Values estimated by a neural network for known or invented materials (not first-principles results).

Compound & Space group & Theory & Result \\
\hline
CaMgSeSO₈ & R3̄, no. 148 & ML-r²SCAN & F_vib(298 K) 64 meV atom⁻¹ \\
Y2MnTaO6 & P42/mmc & ML-r²SCAN & net magnetization 0.001 μ_B/atom \\